Estimates, from a fitted model

For each compound: ML-estimated Poisson's ratio; ML-estimated highest zone-centre phonon frequency [cm⁻¹]
BaTiNi2Sb2: 0.29 263
CaGd2Ga2O7: 0.30 727
tetragonal HoAs0.96P0.04O4 (I4_1/amd): 0.31 919
Cd0.05Hg0.95Se: 0.37 173
Zn2S: 0.29 295
CdAl: 0.37 208
Cu0.2Pd0.8: 0.37 220